A fitted model's guesses for real and hypothetical materials (not first-principles results):

When Fr4TlSe3F21 (P1) is calculated with ML-r2SCAN shifted to the HSE06 gap, the refractive index extrapolated to infinite wavelength is 1.570.